Estimates from a network trained on simulations for known or invented materials.

With ML-HSE06, we obtain for Ba1 Nb2 O7 Rb2 [Fmm2] an estimated bandgap energy of 3.50 eV.